Properties predicted by machine learning for possibly hypothetical materials.

We ran ML-r2SCAN+rVV10 on hexagonal BaZn4S5 [P63/mmc] and found that its K_0 is 68 GPa.
When monoclinic LaNi3Si2 [C2/m] is calculated with ML-DFT (r2SCAN), the K_0 is 129 GPa.